These calculated values have been blurred a little, so none is exact.

In the case of InAs₀.₈₁₂₅P₀.₁₈₇₅/InAs₀.₁₂₅P₀.₈₇₅, (110) orientation, at the in-plane lattice constant of InAs₀.₈₁₂₅P₀.₁₈₇₅, the CBO (second layer − the first layer) from approximate HSE06 with spin–orbit coupling is 0.3 eV.
Entry for β-Al₀.₅In₀.₂₅Ga₁.₂₅O₃/β-Al₁.₅In₀.₅O₃, (2̄01) orientation, at the in-plane lattice constant of β-Al₀.₅In₀.₂₅Ga₁.₂₅O₃: approximate dielectric-dependent hybrid with spin–orbit coupling CBO (second layer − the first layer) = 0.74 eV.
System: Zn₀.₈₇₅Mg₀.₁₂₅Te/AlAs₀.₃₁₂₅Sb₀.₆₈₇₅, (110) orientation, at the in-plane lattice constant of GaSb (remark: this method failed a lab check: barrier for electrons); functional: approximate HSE06 with spin–orbit coupling; CBO (second layer − the first layer): 0.0 eV.
The short answer is that the approximate HSE06 with spin–orbit coupling CBO (second layer − the first layer) for AlAs₀.₅₆₂₅P₀.₄₃₇₅/Ge, (110) orientation, at the in-plane lattice constant of Ge (remark: this method failed a lab check: barrier for electrons) is 0.03 eV.
What does approximate HSE06 with spin–orbit coupling give for the CBO (second layer − the first layer) of In₀.₀₆₂₅Al₀.₉₃₇₅P/In₀.₃₇₅Al₀.₂₅Ga₀.₃₇₅P, (001) orientation, at the in-plane lattice constant of AlP₀.₈₇₅Sb₀.₁₂₅? about 0.33 eV.
Going by approximate HSE06 with spin–orbit coupling, the CBO (second layer − the first layer) for Hg₀.₄₃₇₅Mg₀.₅₆₂₅S/Al₀.₁₈₇₅Ga₀.₈₁₂₅P₀.₅₆₂₅Sb₀.₄₃₇₅, (110) orientation, at the in-plane lattice constant of Hg₀.₄₃₇₅Mg₀.₅₆₂₅S (remark: this method failed a lab check: barrier for electrons) should be about 0.82 eV.
Turning to GaP/Al₀.₃₁₂₅Ga₀.₆₈₇₅As₀.₅P₀.₅, (001) orientation, at the in-plane lattice constant of GaP, the approximate HSE06 with spin–orbit coupling CBO (second layer − the first layer) amounts to about -0.14 eV.
If you need the CBO (second layer − the first layer) for Al₀.₉₃₇₅Ga₀.₀₆₂₅As/GaAs, (001) orientation, at the in-plane lattice constant of GaAs, approximate HSE06 with spin–orbit coupling gives about -0.04 eV.
Approximate HSE06 with spin–orbit coupling | GaAs₀.₁₂₅P₀.₅₆₂₅Sb₀.₃₁₂₅/Ge, (110) orientation, at the in-plane lattice constant of GaAs (remark: this method failed a lab check: barrier for electrons) | CBO (second layer − the first layer) | about -0.4 eV
